Machine-learning estimates, not calculations

## rock-salt TbTe(100)/cubic YPd3(100) interface
ML-estimated r²SCAN+rVV10 results
work of separation: 2.24 J/m²

## cubic Ni3Ge(100)/antiperovskite K3OI(100) interface
ML-estimated r²SCAN+rVV10 results
remark: this method failed a lab check: work of separation
work of separation: 1.59 J/m²

## P63mc MgTe(10-10) on R-3m RbDyS2(11-20)
ML-estimated r²SCAN+rVV10 results
work of separation: 0.63 J/m²

## hexagonal Tc(0001)/tetragonal Pt3Ge(101) interface
ML-estimated r²SCAN+rVV10 results
work of separation: 4.59 J/m²

## orthorhombic Ti9Se2(010)/TiSi2(010) (Cmcm) interface
ML-estimated r²SCAN+rVV10 results
work of separation: 3.03 J/m²

## C15 MgCu2(110)/cubic FeNi3(110) interface
ML-estimated r²SCAN+rVV10 results
work of separation: 3.94 J/m²

## Cu3Au(111) in contact with HfGeO4(001)
ML-estimated r²SCAN+rVV10 results
remark: this method failed a lab check: a work of adhesion's change between two substrates
work of separation: 0.76 J/m²

## hexagonal Re(10-11)/tetragonal ZrH2(101) interface
ML-estimated r²SCAN+rVV10 results
work of separation: 3.81 J/m²

## cubic Cu3NbS4(100)/tetragonal Sr4As2O(001) interface
ML-estimated r²SCAN+rVV10 results
work of separation: 1.07 J/m²

## orthorhombic SnS(100)/orthorhombic RbO(011) interface
ML-estimated r²SCAN+rVV10 results
work of separation: 0.35 J/m²

## tetragonal ThOS(001)/orthorhombic Sr3Sn2O7(100) interface
ML-estimated r²SCAN+rVV10 results
work of separation: 0.77 J/m²

## Pm-3m ScAl3(100) on Pnnm RuAs2(101)
ML-estimated r²SCAN+rVV10 results
remark: this method failed a lab check: work of separation
work of separation: 2.64 J/m²

## TiAl(101) in contact with NbC(001)
ML-estimated r²SCAN+rVV10 results
remark: this method has passed no lab check, and failed one on pairs that react
work of separation: 2.8 J/m²

## P63/mmc Os(10-11) on Pm-3m FeNi3(100)
ML-estimated r²SCAN+rVV10 results
work of separation: 6 J/m²

## trigonal TiTe2(0001)/MoSi2-type TaNi2(110) interface
ML-estimated r²SCAN+rVV10 results
work of separation: 1.7 J/m²

## P4132 Mo3Al2C(100) on Fm-3m GeTe(100)
ML-estimated r²SCAN+rVV10 results
remark: this method failed a lab check: work of separation
work of separation: 2.13 J/m²

## hexagonal Co(10-10)/cubic YPt3(110) interface
ML-estimated r²SCAN+rVV10 results
work of separation: 4.19 J/m²

## Pt3Sn(111) on TiO2(001) (anatase structure)
ML-estimated r²SCAN+rVV10 results
remark: this method failed a lab check: a work of adhesion's change between two substrates
work of separation: 0.89 J/m²

## Pm-3m PaIr3(110) on I-42d CuInSe2(103)
ML-estimated r²SCAN+rVV10 results
remark: this method failed a lab check: work of separation
work of separation: 2.69 J/m²

## orthorhombic BaGeO3(001)/orthorhombic TaVO5(100) interface
ML-estimated r²SCAN+rVV10 results
work of separation: 0.29 J/m²

## fcc Cu(100)/rhombohedral Sb2Te2Se(0001) interface
ML-estimated r²SCAN+rVV10 results
remark: this method failed a lab check: work of separation
work of separation: 1.02 J/m²

## Im-3m Fe(110) on Fd-3m YPt2(100)
ML-estimated r²SCAN+rVV10 results
work of separation: 3.38 J/m²

## hexagonal Tb(10-10)/cubic KCl(100) interface
ML-estimated r²SCAN+rVV10 results
remark: this method failed a lab check: work of separation
work of separation: 0.15 J/m²

## P4/mbm Mo3B2(201) on R-3m CuAlO2(01-12)
ML-estimated r²SCAN+rVV10 results
remark: this method failed a lab check: work of separation
work of separation: 1.55 J/m²